Properties predicted by machine learning for possibly hypothetical materials

- Th2Au3Cu (space group C2/m): ML-r²SCAN heat of formation -0.61 eV/atom
- BaIn₂As₂ (barium indium arsenide) (space group R3̄m): ML-r2SCAN+rVV10 predicted bandgap 0.05 eV
- InSiAsSe (space group R3m), (0001) surface: ML-r²SCAN surface formation energy 0.04 J/m²
- amorphous Si72Ta28 oxynitride with 23% N: ML-r²SCAN (remark: a learned potential made the glass) ΔEf -2.40 eV/atom